Machine-learning estimates, not calculations

P6/mmm YGa2(10-11) on I4/mcm Cr5B3(001) by ML-predicted r2SCAN+rVV10 -> work of separation W$_{sep}$ 3.58 J/m2
NaCl-type GdSb(100) deposited on cubic Nb$_{3}$Al$_{2}$C(100) by ML-predicted r2SCAN+rVV10 -> work of separation W$_{sep}$ 2.5 J/m2
Pm-3m HoTl(111) on Pm-3m TiIr3(111) by ML-predicted r2SCAN+rVV10 -> work of separation W$_{sep}$ 3.49 J/m2
rhombohedral LiPb(11$\bar{2}$0) deposited on hexagonal SrAs(10$\bar{1}$0) by ML-predicted r2SCAN+rVV10 (remark: this method failed a lab check: work of separation) -> work of separation W$_{sep}$ 0.99 J/m2
Cu$_{3}$Au(111) bonded to GaN(10$\bar{1}$0) (wurtzite type) by ML-predicted r2SCAN+rVV10 (remark: this method failed its lab check) -> work of separation W$_{sep}$ 1.81 J/m2
tetragonal Rb$_{2}$CaH$_{4}$(001) deposited on matlockite-type CaHBr(001) by ML-predicted r2SCAN+rVV10 -> work of separation W$_{sep}$ 0.15 J/m2
Pbam Ru5Si3(110) on P-3m1 Ge2As2Te5(0001) by ML-predicted r2SCAN+rVV10 (remark: this method failed a lab check: work of separation) -> work of separation W$_{sep}$ 2.07 J/m2
I41/amd YSi2(101) on P4/mmm FePt(001) by ML-predicted r2SCAN+rVV10 -> work of separation W$_{sep}$ 4.79 J/m2
Cmcm NaAlF4(010) on Pna21 LiB3O5(100) by ML-predicted r2SCAN+rVV10 -> work of separation W$_{sep}$ 0.52 J/m2
antifluorite Rh$_{2}$P(111) deposited on sillenite-type Bi$_{12}$GeO$_{20}$(110) by ML-predicted r2SCAN+rVV10 (remark: this method failed a lab check: work of separation) -> work of separation W$_{sep}$ 0.85 J/m2
P63/mmc Er(10-10) on P63/mmc Cr2AlC(0001) by ML-predicted r2SCAN+rVV10 -> work of separation W$_{sep}$ 3.53 J/m2
tetragonal TaP(101) deposited on monoclinic B$_{4}$C(010) by ML-predicted r2SCAN+rVV10 (remark: this method failed a lab check: work of separation) -> work of separation W$_{sep}$ 3.41 J/m2
tetragonal Sm$_{2}$O$_{2}$Te(103) deposited on tetragonal AgAlSe$_{2}$(101) by ML-predicted r2SCAN+rVV10 -> work of separation W$_{sep}$ 0.81 J/m2
full-Heusler Co$_{2}$FeAl(100) deposited on cubic Fe(110) by ML-predicted r2SCAN+rVV10 -> work of separation W$_{sep}$ 4.55 J/m2
trigonal Sb$_{2}$Te(0001) deposited on trigonal NiTe$_{2}$(0001) by ML-predicted r2SCAN+rVV10 -> work of separation W$_{sep}$ 0.38 J/m2
hexagonal CaAgP(10$\bar{1}$0) deposited on trigonal SrMg$_{2}$N$_{2}$(0001) by ML-predicted r2SCAN+rVV10 -> work of separation W$_{sep}$ 1.15 J/m2
antifluorite Ir$_{2}$P(110) deposited on L12-ordered CuAu$_{3}$(111) by ML-predicted r2SCAN+rVV10 -> work of separation W$_{sep}$ 2.7 J/m2
Pnma FeB(001) on Fm-3m InTe(100) by ML-predicted r2SCAN+rVV10 -> work of separation W$_{sep}$ 1.43 J/m2
cubic VN(100) deposited on hexagonal MoSe$_{2}$(0001) by ML-predicted r2SCAN+rVV10 (remark: this method failed a lab check: work of separation) -> work of separation W$_{sep}$ 0.64 J/m2
Os(0001) bonded to NiSi$_{2}$(110) (fluorite type) by ML-predicted r2SCAN+rVV10 (remark: this method has passed no lab check, and failed one on pairs that react) -> work of separation W$_{sep}$ 4.23 J/m2
R-3m KTbS2(10-14) on I4/mmm La2O2Te(103) by ML-predicted r2SCAN+rVV10 -> work of separation W$_{sep}$ 1.06 J/m2
trigonal TiTe2 (0001) on rhombohedral BaSnF6 (11-20) by ML-predicted r2SCAN+rVV10 (remark: this method failed a lab check: work of separation) -> work of separation W$_{sep}$ 0.25 J/m2
P42/mnm CrO2(110) on I-42m Ag2BaGeS4(100) by ML-predicted r2SCAN+rVV10 (remark: this method failed a lab check: work of separation) -> work of separation W$_{sep}$ 0.6 J/m2
tetragonal V$_{8}$N(100) deposited on trigonal Te(10$\bar{1}$0) by ML-predicted r2SCAN+rVV10 (remark: this method failed a lab check: work of separation) -> work of separation W$_{sep}$ 3.21 J/m2